Estimates, from a fitted model

For each compound: ML-estimated bandgap [electron volts]; ML-estimated heat of formation [eV per atom]; ML-estimated bulk modulus B [gigapascals]; ML-estimated θ_D [K]
Gd0.25Nd0.75PO4 is 7.37, -3.38, 128, 470
barium titanium nitride BaTiN₂ is 1.64, -1.48, 104, 380
neodymium lanthanum vanadium oxide Nd₀.₀₂La₀.₉₈VO₄ is 3.44, -3.19, 103, 380
tin cobalt oxide Sn₀.₈₈Co₀.₁₂O₂ is 3.41, -1.88, 210, 530
lutetium erbium indium sulfide Lu₄.₇Er₀.₃InS₉ is 2.36, -2.02, 75, 250
manganese thallium tin selenide MnTl₂SnSe₄ is 1.16, -0.52, 25.0, 150
La2SeSO4 is 3.05, -2.78, 80, 310
Ga0.97In0.03As is 1.36, -0.40, 72, 340
Fe(IO₃)₂ is 2.31, -0.69, 41.5, 260
As₃Sr₂V [C2/c] is 0.53, -0.94, 48.3, 240
LaSeS₃ is 2.11, -1.41, 46.9, 260
CaCuOF is 3.49, -2.57, 87, 380
TaAsO₅ is 4.28, -2.26, 67, 370
Gd₄S₄Se₃ is 1.47, -2.09, 68, 250
PtSn3S6Se2 is 1.47, -0.46, 38.7, 230
SmScTl₂MoO₇ is 2.69, -2.50, 63, 250